Estimates, from a fitted model

Columns: ML-estimated band gap energy [eV]; ML-estimated shear modulus μ [GPa]; ML-estimated Young modulus [GPa]
Eu0.5Ba0.5Te: 2.1, 19.3, 49.1
Li5V0.7Ta0.3O5: 3.8, 46.4, 117
InAs0.03P0.97: 1.3, 33.6, 85
Cs2Zn6S7: 3.7, 20.7, 54
Al1.6Rh0.4O3 (space group C2/m): 3.3, 122, 315
PrAgCdP2: 0.9, 36.7, 95
K2ZnSn0.6Ge1.4Se6: 2.0, 11.5, 29.5
GaP0.7Sb0.3: 1.7, 47.0, 115
SrAl1.95Na0.05As2O7: 4.7, 25.9, 69
Rb3SmP1.6As0.4S8: 2.8, 10.5, 26.0
Na0.6Rb0.4Br: 6.8, 9.0, 22.4
Cs3In2Br9: 3.5, 6.2, 16.0
Pb0.3Sn0.8Se0.2Te0.7: 0.19, 19.6, 53
Eu3Ga2Sb6Cd6As2: 0.51, 21.9, 56
Ba2P0.6V2.4Se5O18: 2.5, 24.7, 62
KSnAsS4: 2.1, 10.4, 26.3
SiSn2Te2Se2: 1.0, 12.1, 31.1
Sr2Ge0.9Si0.1 (space group P63/mmc): 0.9, 17.6, 43.1
Ga4GeS7: 3.2, 22.3, 57
Rb3Cu2Tl5: 0.70, 8.9, 23.5
Zn1.04Si0.31Cu2.03Ge0.66Se3.98S0.02: 1.5, 28.7, 75
MgCa7Se8: 3.8, 34.6, 83
Al2SnTe5: 1.0, 13.9, 35.0
NdPSe2O (space group P4/nmm): 1.6, 25.0, 64
BaTl6Se4: 0.9, 12.6, 32.9
Sn0.2Ti0.8O2: 3.1, 103, 269
AgTaGeO5: 3.6, 39.1, 102
Rb0.6Cs0.4SnCl2Br: 2.7, 8.6, 22.2
Ba2.8Eu0.2SnSb2Se8: 1.1, 17.0, 43.4
InCuSnSe4: 1.1, 18.9, 48.0
Cs0.3Rb0.7I (space group Pm-3m): 5.8, 6.6, 16.3
SiSe1.9S0.1: 2.0, 7.3, 18.9